Estimates, from a fitted model

ML-estimated rigidity [GPa]
Ti0.8Nb0.2C0.94, 202
KSmS2O8, 26.3
Cu7Os (space group Fm-3m), 56
Sr0.94GdZn0.06O2.968 (space group Pnma), 53
TmTi15Ga9, 64
SeI4, 5.3
Ca2EuF6, 37.6
Mg3Ti2 (space group P63/mmc), 33.9
As0.1P0.9, 22.5
MnSi5P5, 66
Ba0.42Ni4Sb10.35Sn1.65, 43.3
Zr0.9Hf0.1C0.96, 170
Zr2K2InP (space group I-42d), 22.8
DyRh3O2, 67
Mn0.98Mg0.01Sr0.01C0.96P0.04O3, 46.7
Ni3Al2Ge3O12 (space group Ia-3d), 95